Estimated by a model fitted to DFT

The first-neighbour pair formed by Re on the Ge sublattice and B at a site normally held by Ge in zinc-blende SiGe (F-43m) (an ordered alloy) was studied in ML-predicted HSE06, where its neutral complex dissociation energy equals 1.2 eV.
The Nb_Zr substitutional defect next to the Zn_Zr substitutional defect in monoclinic ZrO2 (P21/c) was studied in estimated HSE06, where its charge-conserving binding energy for Nb_Zr(+1) + Zn_Zr(+1) → Nb_Zr–Zn_Zr(+2) equals 0.07 eV.
Within estimated HSE06, one Li atom in an interstitial position as a nearest neighbour of the Ta_Si substitutional defect in beta-Si3N4 is found to have a binding energy for Ta_Si(0) + Li_i(+1) → Ta_Si–Li_i(+1) of 0.41 eV.
Within ML-HSE06, a complex of Se at a site normally held by S and the As-on-S substitution at nearest-neighbour separation in bulk 2H-WS2 is found to have a binding energy (positive if they attract) (As_S(-1) + Se_S(0) → As_S–Se_S(-1)) of -0.07 eV.
A nearest-neighbor pair of Hf substituting for Ga and Ba on the Ga site in wurtzite GaN was studied in estimated HSE06, where its binding energy (positive if they attract) (Ba_Ga(0) + Hf_Ga(+1) → Ba_Ga–Hf_Ga(+1)) equals 0.28 eV.
Substitutional Cl on the C site with Mn on the Si sublattice as its nearest neighbour in 4H-SiC (P63mc) was studied in surrogate HSE06, where its binding energy (Fermi level at mid-gap) equals 2.45 eV.
A complex of substitutional F on the O sublattice and substitutional Sr on the Be sublattice in wurtzite BeO (P63mc) was studied in surrogate HSE06, where its binding energy, neutral complex from neutral partners equals 1.65 eV.
O substituting for Mg as a nearest neighbour of the Be_i defect in B1 MgO was studied in estimated HSE06, where its binding energy for E_F pinned at the valence band's top equals -0.65 eV.
A Cu_Hf substitution beside barium substituting for hafnium in monoclinic HfO2 was studied in ML-estimated HSE06, where its binding energy (positive if they attract) (between neutral defects) equals 1.88 eV.
Interstitial Be next to interstitial vanadium (V, which isn't a vacancy) in zinc-blende ZnS (F-43m) was studied in ML-HSE06, where its binding energy (positive if they attract) (Be_i(0) + vanadium_i(+1) → Be_i–vanadium_i(+1)) equals 0.98 eV.
Within ML-estimated HSE06, nitrogen on the oxygen site paired with yttrium at an aluminum site in theta-Al2O3 is found to have a binding energy (positive if they attract) (N_O(+2) + Y_Al(0) → N_O–Y_Al(+2)) of 0.34 eV.
Cl on the S site next to F at a S site in 2H-MoS2 (P63/mmc) was studied in ML-HSE06, where its binding energy (positive if they attract) (Cl_S(+1) + F_S(+1) → Cl_S–F_S(+2)) equals -0.12 eV.
One Be atom in an interstitial position as a nearest neighbour of one P atom in place of a host Se atom in 2H-WSe2 (P63/mmc) was studied in estimated HSE06, where its binding energy (Fermi level at the conduction band's bottom) equals 0.68 eV.
Within ML-predicted HSE06, a complex of a single Br atom replacing N and one Al atom in an interstitial position at nearest-neighbour separation in wurtzite AlN (P63mc) is found to have an energy lowering upon pairing, Br_N(+2) + Al_i(+3) → Br_N–Al_i(+5) of -2.38 eV.
Substitutional Li on the Ti sublattice next to Nb substituting for Ti in anatase TiO2 was studied in ML-HSE06, where its neutral binding energy equals 2.59 eV.
Within ML-HSE06, Be on Sc's site next to Na on Sc's site in cubic Sc2O3 is found to have a pair binding energy at total charge +1 of 1.42 eV.
Co on Si's site next to Ga on Si's site in silicon was studied in ML-HSE06, where its stabilization energy of the pair in Co_Si(+1) + Ga_Si(-1) → Co_Si–Ga_Si(0) equals 0.76 eV.
Within ML-estimated HSE06, sulfur at a germanium site paired with tellurium substituting for germanium in diamond-cubic Ge (Fd-3m) is found to have a complex binding energy with E_F at the conduction band's bottom of 1.67 eV.
Within ML-HSE06, Y on the In site beside Fe replacing an In atom in CuAu-I ordered InGaAs2 (P-4m2) (an ordered alloy) is found to have a binding energy (positive if they attract) (Fe_In(0) + Y_In(0) → Fe_In–Y_In(0)) of 0.07 eV.
Within ML-estimated HSE06, Ta on the Hf site beside Fe replacing a Hf atom in hafnon, HfSiO4 is found to have a fixed-charge binding energy (q = 0) of 0.34 eV.
F on O's site next to interstitial vanadium (V, which isn't a vacancy) in alpha-quartz SiO2 (P3221) was studied in ML-predicted HSE, where its binding energy (positive if they attract) (F_O(+1) + vanadium_i(+2) → F_O–vanadium_i(+3)) equals -1.59 eV.
The Li_i defect with the Sc-on-Ga substitution as its nearest neighbour in β-Ga2O3 (C2/m) was studied in ML-predicted HSE06, where its neutral binding energy equals 0.06 eV.
Within surrogate HSE06, B on La's site next to F on O's site in A-La2O3 is found to have a binding energy of the +1 complex of 0.46 eV.
Ge on B's site next to Mo on B's site in cubic BAs (F-43m) was studied in ML-HSE06, where its binding energy of the complex formed via Ge_B(+1) + Mo_B(0) → Ge_B–Mo_B(+1) equals 0.03 eV.
Within ML-estimated HSE06, Ge on Hf's site next to a vacancy of Zr in HfZrO4 (Pc) (an ordered alloy) is found to have a binding energy at E_F = the conduction band's bottom of -0.7 eV.
Te at a site normally held by P and C substituting for P side by side in zinc-blende InP was studied in ML-HSE06, where its binding energy in the neutral charge state equals 1.73 eV.
Within ML-HSE06, the 1NN complex of Lu occupying one In site with an interstitial Be atom in bixbyite In2O3 is found to have a stabilization energy of the pair in Lu_In(0) + Be_i(+2) → Lu_In–Be_i(+2) of 0.11 eV.
Within ML-HSE06, substitutional gallium on the zinc sublattice next to a nickel atom at an interstitial site in wurtzite ZnO is found to have a binding energy (positive if they attract) (Ga_Zn(+1) + Ni_i(+1) → Ga_Zn–Ni_i(+2)) of -0.62 eV.
An interstitial Ni atom in the first coordination shell of Ni at an interstitial site in antiferrodistortive SrTiO3 was studied in surrogate HSE06, where its binding energy (positive if they attract) (between neutral defects) equals 0.21 eV.
Within ML-HSE06, Te at a site normally held by As paired with substitutional F on the As site at nearest-neighbour distance in zinc-blende GaAs (F-43m) is found to have a binding energy (Fermi level at the valence band's top) of -0.35 eV.
The nearest-neighbour pair of the P-on-Si substitution and Sn at a site normally held by Si in sinoite (Si2N2O) was studied in ML-predicted HSE06, where its equilibrium binding energy at mid-gap equals 0.23 eV.
Within ML-predicted HSE06, the nearest-neighbour configuration of Ga occupying one Sn site and W on the Sn sublattice in rutile SnO2 is found to have a binding energy of the +1 complex of 1.06 eV.